Values estimated by a neural network for possibly hypothetical materials (not calculations).

| compound | symmetry | theory | B0 [GPa] |
|---|---|---|---|
| Sr5NP2 | I4/mcm | ML-r2SCAN+rVV10 | 44.3 |